Estimated by a model fitted to DFT

With ML-estimated r2SCAN+rVV10, we obtain for a cubic YbHg(100)/rhombohedral SrSn$_2$As$_2$(0001) junction a work of separation of 1.33 J/m².

With ML-estimated r2SCAN+rVV10, we obtain for a tetragonal calcium peroxide (001)/PbFCl-type lanthanum fluorosulfide (001) junction a work of separation of 0.42 J/m².

Calculations on Fd-3m MgSc2S4(110) on Fm-3m K2S(110) with ML-estimated r2SCAN+rVV10 yield a work of separation of 0.73 J/m².

With ML-estimated r2SCAN+rVV10, we obtain for a C15 MgCu$_2$(111)/orthorhombic magnesium tetraboride (100) junction (remark: this method failed a lab check: work of separation) a work of separation of 2.09 J/m².

Calculations on a cubic lead sulfide (100)/tetragonal BaZrN$_2$(001) junction with ML-estimated r2SCAN+rVV10 yield a work of separation of 0.96 J/m².

With ML-estimated r2SCAN+rVV10, we obtain for a hexagonal manganese antimonide (10$\bar{1}$1)/hexagonal nickel nitride (0001) junction a work of separation of 3.01 J/m².

With ML-estimated r2SCAN+rVV10, we obtain for an orthorhombic BaPd(010)/orthorhombic yttrium monosilicide (111) junction a work of separation of 0.99 J/m².

With ML-estimated r2SCAN+rVV10, we obtain for a tetragonal manganese dioxide (110)/orthorhombic ruthenium diphosphide (101) junction a work of separation of 2.25 J/m².